Calculated results with some random noise added

At the approximate HSE06 level, interstitial O and one O atom in an interstitial position on neighbouring sites in bixbyite Y2O3 (remark: O_i–O_i(-4) is lower with its parts further apart) shows a charge-conserving binding energy for O_i(-2) + O_i(-2) → O_i–O_i(-4) of -1.19 eV.
According to approximate HSE06, a nearest-neighbor pair of the Ga vacancy and N replacing an O atom in crystalline InGaZnO4, with Ga and Zn ordered in rows (remark: the host may rearrange around N_O–v_Ga(+2); the host may rearrange around v_Ga(0); v_Ga can rearrange into a lower defect) has a binding energy when E_F lies at mid-gap of 4.88 eV.
According to approximate HSE06, beryllium on the aluminum site paired with a zinc atom occupying an aluminum site in wurtzite AlN has a neutral-state association energy of -0.16 eV.
According to approximate HSE06, a vacancy on the Si sublattice as a nearest neighbour of one C atom in place of a host Si atom in β-Si3N4 (remark: the host may rearrange around C_Si–v_Si(-2); C_Si–v_Si can rearrange into a lower defect; v_Si can rearrange into a lower defect) has a reaction energy gain for C_Si(0) + v_Si(-2) → C_Si–v_Si(-2) of 1.28 eV.
At the approximate HSE06 level, the nearest-neighbour pair of Nb occupying one Hf site and one N atom in place of a host O atom in monoclinic HfO2 shows a binding energy for E_F pinned at the conduction band's bottom of -0.25 eV.
At the approximate HSE06 level, Mo at a site normally held by W and a single O atom replacing S side by side in 2H-WS2 (P63/mmc) shows an equilibrium binding energy at mid-gap of 0.27 eV.
At the approximate HSE06 level, the V_N defect as a nearest neighbour of the O_N substitutional defect in BN (F-43m) (remark: O_N–v_N can rearrange into a lower defect; v_N can rearrange into a lower defect) shows a binding energy with pair and constituents neutral of 2.87 eV.
According to approximate HSE06, the Al_Ga-Ga_i complex in β-Ga2O3 has a binding energy (positive if they attract) (Al_Ga(0) + Ga_i(+3) → Al_Ga–Ga_i(+3)) of 0.02 eV.
According to approximate HSE06, the 1NN complex of N substituting for O with an interstitial Cu atom in low quartz (SiO2) has a stabilization energy of the pair in N_O(-1) + Cu_i(+1) → N_O–Cu_i(0) of 2.35 eV.
At the approximate HSE06 level, the B_Ge-P_Ge complex in diamond-cubic Ge (Fd-3m) shows a binding energy (Fermi level at mid-gap) of -0.03 eV.
At the approximate HSE06 level, substitutional Si on the Ge site adjacent to one P atom in place of a host Ge atom in α-quartz GeO2 shows a binding energy for all-neutral constituents of -0.47 eV.
According to approximate HSE06, Sr on the Hf sublattice paired with substitutional Al on the Hf site at nearest-neighbour distance in Hf0.5Zr0.5O2 in hafnia's polar orthorhombic form, with Hf and Zr in alternate (001) planes (remark: the host may rearrange around Al_Hf–Sr_Hf(0)) has an energy lowering upon pairing, Al_Hf(0) + Sr_Hf(0) → Al_Hf–Sr_Hf(0) of 1.13 eV.